Estimates for ideal, clean interfaces

When Pnnm RuAs₂(001) on an I4/mmm Sr₂TiO₄(110) substrate is calculated with estimated r2SCAN+rVV10, the work of interfacial separation is 1 J/m².
When Fdd2 Y₃Ge₅(010) on a Fm3̄m Ag(110) substrate is calculated with estimated r2SCAN+rVV10, the work of interfacial separation is 1.69 J/m².